Exercise 4. Use the fact that the ML-estimated lattice parameter of Li$_{0.5}$Ag$_{0.5}$SrP (P6$_3$/mmc) is 4.78 angstroms. Exercise 4. Use the fact that the ML-estimated band gap of P$_2$Sb is 0.21 electron volts. Exercise 4. Use the fact that the ML-estimated melting point of LaCs$_2$Br$_5$ is 980 K. Exercise 4. Use the fact that the ML-estimated volume per atom of KH$_4$C$_4$BrCl$_2$O$_3$ is 15.05 Å³. Exercise 4. Use the fact that the ML-estimated lattice parameter of CaCo$_{0.04}$Ni$_{1.96}$As$_2$ (I4/mmm) is 4.05 angstroms. Exercise 4. Use the fact that the ML-estimated modulus of compression of PbIn$_2$Ce is 59 GPa. Exercise 4. Use the fact that the ML-estimated melting point of Cl$_2$H$_5$N is 437 K. Exercise 4. Use the fact that the ML-estimated elastic constant C44 of Pd2MnGa is 98 GPa.